Neural-network predictions for known or invented materials (not simulated directly).

Within ML-r2SCAN, lithium indium nitride (Li6InN3) in P6_3/m, no. 176 is found to have a bulk over shear modulus of 1.25.
Within ML-r2SCAN+rVV10, tetragonal MoO2 (100) covered by fcc Pt (100) is found to have a shortest distance across of 2.0 Å.
Within ML-r2SCAN, calcium bismuth copper oxide (Ca2BiCuO6) in P2_1/c, no. 14 is found to have an electron Frohlich coupling of 2.1.
Within ML-r2SCAN+rVV10 shifted to the HSE06 gap, Pb3Se2S in Immm, no. 71 is found to have an onset of direct absorption at 10 per μm of 1.8 eV.
Within ML-r2SCAN shifted to the HSE06 gap, CsY(BH4)4 in C222_1, no. 20 is found to have an onset of direct absorption at 10 per μm of 7.5 eV.
intermetallic Sc3TiMg2 in P4mm, no. 99 was studied in ML-r2SCAN, where its longitudinal sound speed equals 6.0 km/s.
Within ML-r2SCAN, manganese ruthenium rhodium silicide (MnRuRhSi) in F-43m, no. 216 is found to have a states at Fermi level with spin-orbit coupling of 0.41 per eV per atom.
UB12F12 in P31c, no. 159 was studied in ML-r2SCAN shifted to the HSE06 gap, where its refractive index at 589 nm (across c) equals 1.9.